## C1 Ru3 Sn1 [Pm-3m, no. 221]
ML-r2SCAN results
constant-volume specific heat capacity at 298 K: 0.250 J g⁻¹ K⁻¹